# A fitted model's guesses (not simulated directly)

Task: estimate the ML-r2SCAN result for hexagonal ErO₃H₃ in P6₃/m.
Answer: hole mass 1.15 m_e

Task: estimate the ML-r2SCAN result for crystalline SbMoN₂/SiO₂ (remark: a learned potential made the glass; this method failed a lab check).
Answer: effective work function 4.01 eV

Q: What does ML-r2SCAN give for YFe2ScO2Se2 in C2/c?
A: The static dielectric constant is 20.5.

Task: estimate the ML-r2SCAN result for orthorhombic SnAgAsS₄ in Imma.
Answer: formation energy -0.27 eV per atom

Task: estimate the ML-PBEsol result for monoclinic RhCu₂O₅ in C2/c.
Answer: bulk modulus 190 GPa

Q: What does ML-r2SCAN give for Rb2SrCl4 in I4/mmm?
A: The shear modulus is 7.2 GPa.

Task: estimate the ML-r²SCAN+U result for orthorhombic NiY₂SrO₅ in Immm.
Answer: shear modulus 72 GPa

Q: What does ML-r²SCAN+rVV10 with HSE06 band edges give for Si(110) on top of DyNiSb(110) (remark: 4f levels left out)?
A: The valence offset (film less substrate) is -0.21 eV.